Machine-learning estimates, not calculations

wurtzite BeO, Sr_Be-Cl_i pair by surrogate HSE06 (remark: shallow levels aren't counted) → ε(+1/0) measured down from the conduction band edge 4.54 eV
beta-Si3N4 [P63/m], Mn_Si substitution paired with a P atom occupying a Si site by ML-estimated HSE06 (remark: shallow levels aren't counted) → energy of the -1/-3 transition below the conduction band bottom 0.83 eV
cubic CaF2, single Si atom replacing F and one Ta atom in place of a host Ca atom side by side by ML-estimated HSE06 (remark: shallow levels aren't counted) → transition level below conduction band (-2/-3) 0.32 eV
monoclinic HfO2, Ca substituting for Hf next to interstitial N by ML-predicted HSE06 (remark: shallow levels aren't counted) → transition level below conduction band (+3/+1) 5.14 eV
2H-MoS2 [P63/mmc], Be atom at an interstitial site beside B substituting for Mo by estimated HSE06 (remark: shallow levels aren't counted) → transition level below conduction band (0/-1) 1.05 eV
hexagonal GaN, N replacing a Ga atom paired with interstitial F by ML-predicted HSE06 (remark: shallow levels aren't counted) → energy of the 0/-1 transition below the conduction band bottom 0.75 eV
hafnon, HfSiO4, complex of Re at a site normally held by Hf and substitutional Re on the Si site at nearest-neighbour separation by ML-predicted HSE06 (remark: shallow levels aren't counted) → charge transition level (-4/-5) below the conduction band minimum 0.07 eV
alpha-quartz SiO2 [P3221], Na at a Si site beside Hf replacing a Si atom by ML-HSE06 (remark: shallow levels aren't counted) → E_C − ε(-2/-3) 3.51 eV
c-In2O3, P_In-Mn_i complex by ML-estimated HSE06 (remark: shallow levels aren't counted) → CBM-referenced depth of ε(+3/+2) 0.73 eV
Si-I, Ni_i defect in the first coordination shell of the C interstitial by surrogate HSE06 (remark: shallow levels aren't counted) → ε(0/-1) measured down from the conduction band edge 0.16 eV
rock-salt MgO, substitutional Zr on the Mg site and N at an interstitial site side by side by ML-predicted HSE06 (remark: shallow levels aren't counted) → charge transition level (+1/0) below the conduction band minimum 1.33 eV
wurtzite ZnO [P63mc], Fe on Zn's site next to Li on Zn's site by surrogate HSE06 (remark: shallow levels aren't counted) → depth of the +1/0 level below the CBM 2.09 eV